ML estimates

* V2FeRu [Fm-3m]: ML-DFT (r2SCAN) resistivity at 300 K 28.2 μΩ cm
* CaAu2Ge2 [I4/mmm, tetragonal]: ML-PBEsol with spin–orbit coupling resistivity at 300 K 20.9 μΩ cm
* Fe4Al2C [I4/mmm, tetragonal]: ML-DFT-PBEsol resistivity at 300 K 68 μΩ cm
* Zr3NbSi8 [P6422]: ML-DFT (r2SCAN) resistivity at 300 K 24.5 μΩ cm
* Ba8ScNbSb7Pd7 [R3m, rhombohedral]: ML-DFT-PBEsol resistivity at 300 K 117 μΩ cm
* Ta2VC2 [R-3m, rhombohedral]: ML-DFT (r2SCAN) resistivity at 300 K 17.5 μΩ cm
* GaPt2 [P63/mmc, hexagonal]: ML-DFT (r2SCAN) resistivity at 300 K 17.3 μΩ cm
* Zr2W3N6 [P63/mcm, hexagonal]: ML-DFT (r2SCAN) resistivity at 300 K 75 μΩ cm
* ZrTi3OsPdAu4 [C2/m]: ML-PBEsol with spin–orbit coupling resistivity at 300 K 67 μΩ cm
* Mg5Co5Ge6Sb4 [P-62m]: ML-DFT (r2SCAN) resistivity at 300 K 45.1 μΩ cm
* Y3Lu3Al4Cu12 [P4/nmm]: ML-DFT (r2SCAN) resistivity at 300 K 33.7 μΩ cm
* Ti16Ag4GeC14 [P42/mcm, tetragonal]: ML-DFT (r2SCAN) resistivity at 300 K 36.4 μΩ cm
* Zr7CdRh7 [P4/nmm, tetragonal]: ML-DFT (r2SCAN) resistivity at 300 K 43.2 μΩ cm
* V4C3 [I4/mmm, tetragonal]: ML-DFT (r2SCAN) resistivity at 300 K 37.0 μΩ cm
* Ba8Sr2In7Pd4 [P21, monoclinic]: ML-DFT (r2SCAN) resistivity at 300 K 175 μΩ cm
* Ca2Ti2Ni6Se11 [P-1]: ML-DFT-PBEsol resistivity at 300 K 154 μΩ cm
* Hf3Mn3Zn3Mo2Au19 [Cmmm, orthorhombic]: ML-DFT (r2SCAN) resistivity at 300 K 35.1 μΩ cm
* Ca2ScPt7P3 [I-4m2]: ML-DFT-PBEsol resistivity at 300 K 59 μΩ cm
* ordered IrSn0.5Ge0.5 [Pmmn, orthorhombic]: ML-DFT (r2SCAN) resistivity at 300 K 14.2 μΩ cm
* KBa12Ir4 [Im-3, cubic]: ML-DFT (r2SCAN) resistivity at 300 K 85 μΩ cm
* RhB2 [P6/mmm]: ML-DFT (r2SCAN) resistivity at 300 K 13.1 μΩ cm
* Zr3Pt2 [P42/mnm, tetragonal]: ML-DFT (r2SCAN) resistivity at 300 K 129 μΩ cm
* Bi5C2N6 [C2/m]: ML-DFT (r2SCAN) resistivity at 300 K 61 μΩ cm
* DySc2Pt2Ir [P4/mmm, tetragonal]: ML-DFT (r2SCAN) resistivity at 300 K 11.9 μΩ cm